According to ML-r²SCAN, V(Ta)^{0} in rhombohedral Ba3Ta2O8 (R-3m, no. 166) (in the tantalum-rich limit) has a ΔM_tot of 0.98 Bohr magnetons.

According to ML-r²SCAN, tetragonal Ba2In2O5 (I422, no. 97) has a volume of 16.8 Å^3/atom.

According to ML-r2SCAN+rVV10 shifted to the HSE06 gap, monoclinic AsW2N3O14 (P21/c, no. 14) has an index of refraction n for 589 nm light of 1.94.

At the ML-r2SCAN+rVV10 level, Cr4AuBi5 (I4/m) shows a Drude plasma energy (maximum over directions) of 4.25 eV.